# Neural-network predictions for possibly hypothetical materials (not simulated directly)

ZrCuV<sub>2</sub> (P4/nmm) | ML-DFT-r2SCAN | formation energy: -0.02 eV/atom